Be2Si2NP3 (space group C2) / ML-DFT-r2SCAN / magnitude of the piezoelectric charge constant under hydrostatic pressure 0.33 pC/N
MgSiAsP (space group #9) / ML-r2SCAN+rVV10 and r2SCAN / magnitude of the piezoelectric charge constant under hydrostatic pressure 0.21 pC/N